Approximate values from a learned model (not first-principles results)

ML-HSE06 predicts that non-crystalline SiO₂-Ta₂O₅-Al₂O₃ (19.6 mol% Ta₂O₅ and 11.1 mol% Al₂O₃, balance SiO₂) (remark: a learned potential made the glass) has an estimated gap with tail states of 4.95 eV.
ML-HSE06 + spin-orbit coupling predicts that the Zn₀.₃₇₅Mg₀.₆₂₅S₀.₅Te₀.₅–In₀.₄₃₇₅Al₀.₁₂₅Ga₀.₄₃₇₅As heterointerface on a (001) InP substrate (remark: this method failed a lab check) has a hole barrier from the first layer into the second of -0.72 eV.